Q: What does ML-r²SCAN give for PuSrK2S4 [P2/m, no. 10]?
A: The cohesive energy per atom is 4.2 eV per atom.